Neural-network predictions for known or invented materials (not calculations).

When monoclinic Ga$_{3}$Mo$_{3}$Si$_{2}$As (space group C2) is calculated with ML-HSE06, the estimated VBM–CBM gap is 0.00 eV. We ran ML-HSE06 on rhombohedral AcLi$_{2}$SbSe$_{4}$ (space group R$\bar{3}$m) and found that its estimated VBM–CBM gap is 1.71 eV. When monoclinic BaOI (space group C2/m) is calculated with ML-HSE06, the estimated VBM–CBM gap is 3.88 eV. When triclinic In$_{2}$K$_{4}$S$_{5}$ (space group P$\bar{1}$) is calculated with ML-DD-RSH-CAM with spin-orbit coupling, the estimated VBM–CBM gap is 4.41 eV. When NaTl4In5Te10 (space group P21) is calculated with ML-HSE06, the estimated VBM–CBM gap is 1.49 eV. We ran ML-HSE06 on orthorhombic AuHf$_{48}$Mg$_{15}$N$_{16}$ (space group Fmm2) and found that its estimated VBM–CBM gap is 0.00 eV. We ran ML-HSE06 on monoclinic NaNS$_{2}$O$_{4}$F$_{2}$ (space group P2$_{1}$/c) and found that its estimated VBM–CBM gap is 7.85 eV. We ran ML-HSE06 on orthorhombic thorium nitride fluoride (space group Pnma) and found that its estimated VBM–CBM gap is 3.75 eV. We ran ML-HSE06 on triclinic CsAsMoO$_{5}$ (space group P$\bar{1}$) and found that its estimated VBM–CBM gap is 3.31 eV. We ran ML-HSE06 on monoclinic C$_{16}$H$_{21}$NO$_{2}$ (space group P2$_{1}$) and found that its estimated VBM–CBM gap is 4.83 eV. When monoclinic Mg$_{2}$Tm$_{6}$CaS$_{12}$ (space group C2/c) is calculated with ML-HSE06 (remark: 4f levels left out), the estimated VBM–CBM gap is 2.72 eV. We ran ML-HSE06 on monoclinic LaRbI$_{4}$ (space group C2/c) and found that its estimated VBM–CBM gap is 3.89 eV. When orthorhombic Bi$_{2}$TaK$_{2}$ (space group Ibam) is calculated with ML-HSE06, the estimated VBM–CBM gap is 0.05 eV. When monoclinic palladium tetrachloride (space group P2/c) is calculated with ML-HSE06, the estimated VBM–CBM gap is 1.76 eV. When hexagonal Mo$_{3}$WS$_{2}$Se$_{6}$ (space group P$\bar{6}$m2) is calculated with ML-HSE06, the estimated VBM–CBM gap is 1.17 eV. When trigonal RbKCl$_{2}$ (space group P3$_{1}$21) is calculated with ML-PBE0, the estimated VBM–CBM gap is 6.82 eV. We ran ML-HSE06 on Ga12Ge3Sb6Te4S7 (space group P21) and found that its estimated VBM–CBM gap is 1.36 eV. We ran ML-HSE06 on monoclinic V$_{2}$SiO$_{6}$ (space group C2/m) and found that its estimated VBM–CBM gap is 2.95 eV. We ran ML-DD-r²SCANH with spin-orbit coupling on rhombohedral BiNaSe$_{2}$ (space group R$\bar{3}$m) and found that its estimated VBM–CBM gap is 1.38 eV. When tetragonal RhIr$_{2}$YSb (space group I4/mmm) is calculated with ML-HSE06, the estimated VBM–CBM gap is 0.00 eV. We ran ML-HSE06 on triclinic Bi$_{2}$Ga$_{3}$LuO$_{9}$ (space group P1) and found that its estimated VBM–CBM gap is 4.32 eV. When monoclinic VPd$_{2}$Se$_{6}$ (space group C2/m) is calculated with ML-HSE06, the estimated VBM–CBM gap is 0.00 eV. We ran ML-HSE06 on monoclinic Hf$_{3}$Lu$_{4}$O$_{12}$ (space group C2/m) and found that its estimated VBM–CBM gap is 5.89 eV. We ran ML-HSE06 on Tl6Hg3Ge3I8Br4 (space group C2/m) and found that its estimated VBM–CBM gap is 1.71 eV.